Calculated results with some random noise added

approximate hybrid DFT (HSE06) run on cubic diamond (C), B-C pair (B_C–C_i) finished: pair binding energy (B_C′ + C_i^{•} + h⁺ → (B_C-C_i)^{•}, energy cost of separating the pair) = 3.3 eV
approximate hybrid DFT (HSE06) run on anatase TiO2 (space group I41/amd), Y-Y pair (Y_Ti–Y_Ti) finished: pair binding energy (Y_Ti′ + Y_Ti′ → (Y_Ti-Y_Ti)′′, energy cost of separating the pair) = 0.09 eV
approximate hybrid DFT (HSE06) run on corundum Al2O3 (space group R-3c), Ni diffusing interstitially, q = +2, unpaired electrons: 2 (remark: By the program's test, r2SCAN's top is a crossing of two electronic states, and not a smooth saddle) finished: ΔE_m for 3D migration = 3.35 eV
approximate hybrid DFT (HSE06) run on cubic Y2O3, F-N pair (F_O–N_O) finished: (0/2-) defect level above the top of the valence band = 5.64 eV
approximate hybrid DFT (HSE06) run on beta-Ga2O3 (space group C2/m), S-H pair (S_O–H_i) (remark: S_O–H_i(+5) may not be converged; the host may rearrange around S_O–H_i(+5); S_O(+4) may not be converged; the host may rearrange around S_O(+4)) finished: pair binding energy (Fermi level at the host's own trapped hole's level, energy cost of separating the pair) = -0.89 eV
approximate hybrid DFT (HSE06) run on Si, Ga-C pair (Ga_Si–C_i) finished: pair binding energy (Ga_Si′ + C_i^{×} → (Ga_Si-C_i)′, energy cost of separating the pair) = 0.23 eV
approximate hybrid DFT (HSE06) run on SiC (space group F-43m), Al migration by the vacancy mechanism, 3C, on Si's site, paired with a vacancy of Si, charge -1 (remark: The program warned of excitonic_instability at the lowest form or on the highest hop, so an electronic state may not be the lowest; At the highest saddle the closed shell isn't the lowest electronic state; If the spin changes on the way, to 2 unpaired electrons, the barrier in r2SCAN could be as low as 4.79 eV; If the spin changes on the way, to 2 unpaired electrons, the barrier in HSE06 could be as low as 5.42 eV) finished: ΔE_m for 3D migration = 6.39 eV
approximate hybrid DFT (HSE06) run on wurtzite AlN (space group P63mc), Hf on Al's site next to Ti on Al's site finished: (2+/+) defect level below the bottom of the conduction band = 2.41 eV
approximate hybrid DFT (HSE06) run on hexagonal BN, B-C pair (B_N–C_N) finished: (+/0) defect level above the top of the valence band = 2.48 eV
approximate hybrid DFT (HSE06) run on bixbyite In2O3 (space group Ia-3), Si on In's site next to Si on In's site finished: pair binding energy (E_F = E_v + E_g/2, energy cost of separating the pair) = 0.42 eV
approximate hybrid DFT (HSE06) run on α-quartz SiO2 (space group P3221), Al on Si's site next to interstitial Cu (remark: the host may rearrange around Al_Si–Cu_i(-2)) finished: (0/2-) defect level below the bottom of the conduction band = 0.87 eV
approximate DFT (r2SCAN) run on Ir, diffusion of Ir-site Ta via Ir vacancies finished: ΔE_m for 3D migration = 2.28 eV
approximate hybrid DFT (HSE06) run on monoclinic HfZrO4 (space group Pc), C-vacancy pair (C_O–v_O), long-range-ordered alloy (remark: the host may rearrange around C_O–v_O(+6); C_O–v_O(+6) may not be converged) finished: (6+/3+) defect level above the top of the valence band = 3.05 eV
approximate hybrid DFT (HSE06) run on monoclinic ZrO2 (space group P21/c), Zn diffusing interstitially, q = 0 finished: migration energy barrier E_mig (for transport at least along [0 1 0]) = 2.24 eV
approximate hybrid DFT (HSE06) run on monoclinic HfO2, C-Y pair (C_O–Y_Hf) finished: pair binding energy (C_O′ + Y_Hf′ → (C_O-Y_Hf)′′, energy cost of separating the pair) = 0.12 eV
approximate hybrid DFT (HSE06) run on Ge, diffusion of Ge-site Sb via Ge vacancies, q = -2, unpaired electrons: 1 (remark: At the lowest form or the saddle a carrier is only weakly bound, and spreads over much of the supercell; The program warned of excitonic_instability at the lowest form or on the highest hop, so an electronic state may not be the lowest) finished: ΔE_m for 3D migration = 1.03 eV
approximate hybrid DFT (HSE06) run on 2H-MoS2 (space group P63/mmc), P-vacancy pair (P_S–v_Mo) (remark: P_S–v_Mo can rearrange into a lower defect) finished: pair binding energy (P_S′ + v_Mo′ → (P_S-v_Mo)′′, energy cost of separating the pair) = 0.93 eV
approximate hybrid DFT (HSE06) run on GaAs, diffusion of As-site N via As vacancies, q = -1 (remark: The lowest form's or the saddle's largest moves, in the smaller cell and then in HSE06, add up to over 0.8 Å, so HSE06's value is less sure) finished: ΔE_m for 3D migration = 1.83 eV
approximate hybrid DFT (HSE06) run on tetragonal GeO2, Al-As pair (Al_Ge–As_Ge) (remark: at or just beyond a band edge in HSE06) finished: (0/2-) defect level below the bottom of the conduction band = -0.52 eV
approximate hybrid DFT (HSE06) run on ZnO, vacancy-H pair (v_Zn–H_i) finished: pair binding energy (v_Zn^{×} + H_i^{•} → (v_Zn-H_i)^{•}, energy cost of separating the pair) = 1.43 eV
approximate DFT (r2SCAN) run on GaSb, Fe diffusing interstitially, q = +1, unpaired electrons: 3 (remark: The search reached its limit of time before it had tried every likely hop, so a lower path is likelier than usual; The lowest form's or the saddle's largest moves, in the smaller cell and then in HSE06, add up to over 0.8 Å, so HSE06's value is less sure) finished: ΔE_m for 3D migration = 0.53 eV
approximate hybrid DFT (HSE06) run on GaN, B-Li pair (B_Ga–Li_Ga) finished: (-/2-) defect level above the top of the valence band = 1.33 eV
approximate hybrid DFT (HSE06) run on romarchite (SnO), In-N pair (In_Sn–N_O) finished: pair binding energy (n-type limit, E_F = E_c, energy cost of separating the pair) = -0.13 eV
approximate hybrid DFT (HSE06) run on MgO (space group Fm-3m), Ga on Mg's site next to a vacancy of O finished: pair binding energy (Ga_Mg′ + v_O^{×} → (Ga_Mg-v_O)′, energy cost of separating the pair) = 0.88 eV